* Fm-3m CeO2(110) on P42/nmc ZrO2(100): ML-r²SCAN+rVV10 (remark: this method failed a lab check) work of separation 2.8 J/m^2
* TbPtIn5 (space group P4/mmm, #123): ML-DFT (LDA) formation enthalpy -0.5 eV per atom
* NiTa2O6 (131) surface (space group P-1, #2): ML-DFT (r2SCAN) surface formation energy 1.0 J/m^2
* CrNi2C4 (310) surface (space group Fd-3m, #227): ML-DFT (r2SCAN) work function φ 4.7 eV
* In3AlSb4 (space group P-43m), interstitial In, in the growth that favours it most: ML-r²SCAN+rVV10 with HSE06 band edges (remark: further charges may be stable) formation energy (EF = Eg/2) 1.8 eV
* CaY2ZrO6 (space group R3, #146), point defect H_i, in the growth that favours it most: ML-r²SCAN with HSE06 band edges (remark: further charges may be stable) formation energy (EF = Eg/2) 1.1 eV
* a-Ti0.58Ge0.42O1.455N0.364: ML-DFT (r2SCAN) (remark: a learned potential made the glass) predicted E_gap (incl. tail states) 2.3 eV
* Al2MoSi (102) surface (space group P4/mmm, #123): ML-DFT (r2SCAN) work function φ 4.4 eV
* N in Al at 400 K: ML-DFT (r2SCAN) GB segregation free energy -0.4 eV
* Al(001)/SnO(001) (litharge type) interface: ML-r²SCAN+rVV10 (remark: this method failed a lab check) work of separation 0.7 J/m^2
* Pt2TeSe4 (space group C2/m), (201) surface: ML-DFT (r2SCAN) work function φ 5.1 eV
* Sr0.5Ca0.5Hf0.5Sn0.5O3/PbZr0.25Ti0.75O3 on BiScO3(001): an ML model of a dielectric-dependent hybrid with spin–orbit coupling (remark: this method failed a lab check) conduction band offset (second layer relative to the first layer) -2.6 eV
* monolayer Bi2Te3 supported on Ti(0001): ML-r²SCAN+rVV10 rigid work of separation 3.7 J/m^2
* crystalline MoPd in contact with a-ZrO2, interfacial oxygen 2 nm⁻²: ML-DFT (r2SCAN) (remark: a learned potential made the glass; this method failed a lab check) WF_eff 4.4 eV
* Rb2TiO3 (space group Pnma, #62), temperature: 300: ML-DFT (r2SCAN) κL (avg., isotopically pure, 300 K, r2SCAN-BTE) 1.4 W/m·K
* Be4Se3S (space group Pmn21, #31): ML-r²SCAN+rVV10 CBM effective mass 0.4 m_e
* Zr3Nb10Zn6Sn3Rh2 (001) surface (space group P4/nmm, #129): ML-DFT (LDA) work function φ 4.6 eV
* Rb2Zr(PO4)2 (space group P63cm, #185): ML-DFT (r2SCAN) electronic contribution to the dielectric constant 2.7
* monolayer WS2 supported on NbC(100): ML-r²SCAN+rVV10 rigid work of separation 0.6 J/m^2
* Ca4ZnO6 (space group R-3c, #167), at 300 K: ML-r²SCAN+U lattice contribution to thermal conductivity in the isotopically pure limit 3 W/m·K
* Nb2Se9(001) [P-1]/CaHfO3(100) [Pm-3m] heterointerface: ML-r²SCAN+rVV10 with HSE06 band edges valence band offset (film relative to the substrate) 1.2 eV
* Ac2InN3 (space group Pnma, #62), point defect H_i: ML-r²SCAN with HSE06 band edges (remark: further charges may be stable) ε(0/+1) − Ev 1.6 eV
* Lu3W in contact with a-HfO2: ML-DFT (r2SCAN) (remark: a learned potential made the glass) unrelaxed work of adhesion 3.8 J/m^2
* amorphous 85.2HfO2·4.9K2O·4.4Ta2O5·5.5SiO2: ML-r²SCAN+rVV10 (remark: a learned potential made the glass) density (d) 8.5 g cm⁻³
* Na6TaVSe8 (space group R-3): ML-r²SCAN+rVV10 predicted E_gap 0.8 eV
* Si(111) [Fd-3m]/Cs2PtCl6(111) [Fm-3m] heterointerface: ML-r²SCAN+rVV10 with HSE06 band edges valence band offset (film relative to the substrate) 1.6 eV
* Sr2Al2TiO7 (space group P-421m): ML-DFT (r2SCAN) formation enthalpy -3.3 eV per atom
* Li2ScHfN3 (space group P21/c): ML-DD-r²SCANH with spin-orbit coupling predicted E_gap 2.4 eV
* Cd3Ti in contact with a-SiO2: ML-DFT (r2SCAN) (remark: a learned potential made the glass) unrelaxed work of adhesion 0.3 J/m^2
* a-In3Ge65Se32: ML-DFT (r2SCAN) (remark: a learned potential made the glass) static dielectric constant ε0 23
* GaCu2Sn4 (space group I41/a): ML-DFT (r2SCAN) ρ(300 K) 20 μΩ·cm
* a-Sn15As37Te30Se18: ML-r²SCAN with HSE06's shift (remark: a learned potential made the glass; this method failed a lab check) predicted Tauc band gap 0.6 eV